Q: What does ML-r2SCAN+rVV10 give for Ti in dilute solid solution in Sb [R-3m, No. 166]?
A: The solution energy referenced to the solute's elemental chemical potential is 0.7 eV.

Q: What does ML-HSE give for CoTlCsCl4 [P21/m, No. 11]?
A: The estimated VBM–CBM gap is 4.3 eV.

Task: estimate the ML-r2SCAN+rVV10 result for TaAgH2Cl8 [P-1, No. 2].
Answer: effective mass of a hole (m*h) 4 m_e

Task: estimate the ML-r²SCAN result for Ir2Fe2In6ErCa [P-3m1, No. 164].
Answer: modulus of elasticity in shear 43 GPa

Task: estimate the ML-r2SCAN with HSE06 band edges result for ZrC on Ge(001) (remark: this method failed a lab check).
Answer: electron injection barrier 0.4 eV

Q: What does ML-r2SCAN+rVV10 give for K2BaAu4 [R-3m]?
A: The heat of formation is -0.4 eV/atom.

Task: estimate the ML-r2SCAN+rVV10 result for CuPd6Te [C2/m, No. 12].
Answer: K0 168 GPa

Q: What does ML-r2SCAN+rVV10 give for GeSb4P7Au4F48 [P21/c]?
A: The effective mass of electrons is 17 m_e.

Task: estimate the ML-r2SCAN+rVV10 result for NiB (010) on CdP2 (100) (remark: this method failed a lab check).
Answer: work of separation per unit area 1.3 J/m²

Task: estimate the ML-r2SCAN with HSE06 band edges result for a niobium substitutional on hafnium in Hf2N2Se [P63/mmc, No. 194] (remark: further charges may be stable).
Answer: (+/0) thermodynamic transition level above the valence band edge 1.4 eV

Task: estimate the ML-r2SCAN+rVV10 result for the (11-20) surface of Ca5O4S [R-3m] (from the bulk band edges).
Answer: ionization potential 4.1 eV

Task: estimate the ML-r²SCAN result for a-Si0.68La0.28Sr0.04O1.007N0.542 (remark: a learned potential made the glass).
Answer: estimated electronic band gap taking tail states into account 3.3 eV

Task: estimate the ML-RPBE result for RuCo4O4(101) [I-42m, No. 121].
Answer: hydrogen adsorption energy calculated with the RPBE functional -0.4 eV

Q: What does ML-GGA-PBEsol give for FeNbGe [P-62m, No. 189]?
A: The bulk resistivity at room temperature is 144 μΩ-cm.

Task: estimate the ML-r2SCAN with hybrid band edges result for a film of a-Al0.5Si0.5N1.17 on InP (remark: a learned potential made the glass; this method failed a lab check).
Answer: Ec(Al0.5Si0.5N1.17) - Ec(InP) 2.2 eV

Task: estimate the ML-r²SCAN result for RhNaGeO4(110) [P21/m, No. 11].
Answer: ionization potential 4.9 eV

Q: What does ML-r²SCAN give for Pt3Ba2Si5 [P-1, No. 2]?
A: The modulus of elasticity in shear is 51 GPa.

Task: estimate the ML model of a dielectric-dependent hybrid + spin-orbit coupling result for the interface of LaScO3 with PbSnO3 (substrate: Ba0.5Sr0.5TiO3(001)) (remark: this method failed a lab check).
Answer: Ec(PbSnO3) - Ec(LaScO3) -2.6 eV

Q: What does ML-r²SCAN give for amorphous Al49Si26B25 oxide (remark: a learned potential made the glass)?
A: The static relative permittivity εr is 5.6.

Task: estimate the ML-r2SCAN+rVV10 result for Zr8H8Br2CuN4O8 [C2/c, No. 15].
Answer: effective mass of a hole (m*h) 8 m_e

Q: What does ML-r²SCAN give for Ta2HfC2 [R-3m, No. 166]?
A: The modulus of elasticity in shear is 171 GPa.

Task: estimate the ML-r2SCAN+U result for the (010) surface of CaFeO2 [C2/m] (from the bulk band edges).
Answer: ionization potential 3.5 eV

Q: What does ML-HSE06 + spin-orbit coupling give for Zn0.5625Cd0.4375Se/Zn0.25Cd0.125Mg0.625Se on GaP0.25Sb0.75(001) (remark: this method failed a lab check)?
A: The Ev(Zn0.5625Cd0.4375Se) - Ev(Zn0.25Cd0.125Mg0.625Se) is 0.5 eV.

Q: What does ML-r²SCAN give for PaCrSr2S6(100) [P21/c, No. 14]?
A: The surface energy σ is 0.7 J/m².